Cu2MnSbO4 (space group P-3m1) / ML-r²SCAN+U / CIELAB lightness L*: 54.3
Li₃Cr₄Ge₈NO₂₄ (space group #82) / ML-r²SCAN+U / electron density-of-states effective mass: 8.3 mₑ